Estimates for ideal, clean interfaces

estimated r2SCAN+rVV10 run on film of hexagonal La(0001) on Sr2NBr(0001) (remark: this method failed a lab check: work of separation) finished: work of interfacial separation = 0.92 J/m^2
estimated r2SCAN+rVV10 run on film of NdGa2(10-12) on Y5Ge3(10-10) finished: work of interfacial separation = 2.2 J/m^2
estimated r2SCAN+rVV10 run on Ca(001) on Mo-ended Mo2B(001) (CuAl2 structure) (remark: this method has passed no lab check, and failed one on pairs that react) finished: work of separation (WoS) = 2.29 J/m^2
estimated r2SCAN+rVV10 run on Pm-3m TmAu(111) on P4/nmm HfSiS(001) finished: work of interfacial separation = 1.45 J/m^2
estimated r2SCAN+rVV10 run on film of Re(0001) on IrO2(110) finished: work of interfacial separation = 3.26 J/m^2
estimated r2SCAN+rVV10 run on film of MnAl(201) on Ta2GaC(0001) finished: work of interfacial separation = 4.15 J/m^2
estimated r2SCAN+rVV10 run on Fm-3m Ca(111) on Im-3m Mo(111) finished: work of interfacial separation = 2.36 J/m^2
estimated r2SCAN+rVV10 run on film of Mo(110) on Pd3S(110) finished: work of interfacial separation = 3.89 J/m^2
estimated r2SCAN+rVV10 run on film of TbHg(111) on Ti3O(0001) finished: work of interfacial separation = 3.19 J/m^2
estimated r2SCAN+rVV10 run on film of Ti2AlC(0001) on MnPd(110) finished: work of interfacial separation = 4 J/m^2
estimated r2SCAN+rVV10 run on film of Cu(110) on Pt3Ge2(100) finished: work of interfacial separation = 3.66 J/m^2
estimated r2SCAN+rVV10 run on film of AgBr(100) on KZnF3(100) finished: work of interfacial separation = 0.69 J/m^2
estimated r2SCAN+rVV10 run on film of Bi(0001) on YB12(111) finished: work of interfacial separation = 0.95 J/m^2
estimated r2SCAN+rVV10 run on interface between Al3Sc(111) and TiO2-terminated cubic perovskite-type SrTiO3(001) (remark: this method failed a lab check: a work of adhesion's change between two substrates) finished: work of separation (WoS) = 1.49 J/m^2
estimated r2SCAN+rVV10 run on film of HfC(100) on PrOBr(001) (remark: this method failed a lab check: work of separation) finished: work of interfacial separation = 0.34 J/m^2
estimated r2SCAN+rVV10 run on Re(0001) on K-ended KMgF3(001) (cubic perovskite structure) (remark: this method failed a lab check: a work of adhesion's change between two substrates) finished: work of separation (WoS) = 0.29 J/m^2
estimated r2SCAN+rVV10 run on film of NbRu(101) on ScAuSn(100) (remark: this method failed a lab check: work of separation) finished: work of interfacial separation = 2.89 J/m^2
estimated r2SCAN+rVV10 run on film of NbIr(101) on NbIr3(100) finished: work of interfacial separation = 5.5 J/m^2
estimated r2SCAN+rVV10 run on Fm-3m VH2(110) on Fd-3m Bi2Ir2O7(110) finished: work of interfacial separation = 3.33 J/m^2
estimated r2SCAN+rVV10 run on film of NbPd3(001) on LaTaO4(100) (remark: this method failed a lab check: work of separation) finished: work of interfacial separation = 1.79 J/m^2
estimated r2SCAN+rVV10 run on film of Ag2SiS3(001) on Ca2Si(100) finished: work of interfacial separation = 1.66 J/m^2
estimated r2SCAN+rVV10 run on film of CoGa(110) on Na(110) finished: work of interfacial separation = 1.42 J/m^2
estimated r2SCAN+rVV10 run on film of IrO2(110) on CaCl2(100) (remark: this method failed a lab check: work of separation) finished: work of interfacial separation = 1.52 J/m^2
estimated r2SCAN+rVV10 run on film of Mo2GaC(0001) on MoSe2(0001) (remark: this method failed a lab check: work of separation) finished: work of interfacial separation = 1.47 J/m^2